Estimated by a model fitted to DFT

- cubic AuZn(110) on a cubic Al(100) substrate: estimated r2SCAN+rVV10 work of separation W$_{sep}$ 2.18 J m-2
- hexagonal Ho(10$\bar{1}$0) on a tetragonal CoPt(100) substrate: estimated r2SCAN+rVV10 work of separation W$_{sep}$ 4.89 J m-2
- orthorhombic TlI(010) on a monoclinic ZnSiO$_{3}$(100) substrate: estimated r2SCAN+rVV10 work of separation W$_{sep}$ 1.02 J m-2
- F-43m InP(100) on Fm-3m NiO(100): estimated r2SCAN+rVV10 work of separation W$_{sep}$ 1.06 J m-2
- cubic HfRu(110) on an orthorhombic ScSi(010) substrate: estimated r2SCAN+rVV10 work of separation W$_{sep}$ 2.67 J m-2
- P63/mmc Ti2AlC(0001) on Fm-3m PbSe(110): estimated r2SCAN+rVV10 (remark: this method failed a lab check: work of separation) work of separation W$_{sep}$ 2.61 J m-2
- tetragonal NbAs(001) on a monoclinic TaSe$_{3}$(10$\bar{2}$) substrate: estimated r2SCAN+rVV10 work of separation W$_{sep}$ 2.7 J m-2
- tetragonal CuAl$_{2}$(211) on a hexagonal Nb$_{4}$AlC$_{3}$(0001) substrate: estimated r2SCAN+rVV10 work of separation W$_{sep}$ 3.89 J m-2